Lu₂OP(112̄6) surface (R3̄m, #166) by ML-DFT (r2SCAN) -> surface energy σ 1.08 J m-2
V₂IrPd₅(100) surface (Amm2, #38) by ML-DFT (r2SCAN) -> surface energy σ 1.92 J m-2